Surrogate-model predictions

Task: estimate the ML-estimated HSE06 hybrid DFT result for Na_Hf-v_O in baddeleyite-type HfO2.
Answer: binding energy E_b for neutral pair from neutral constituents (energy released on pairing) 6.95 eV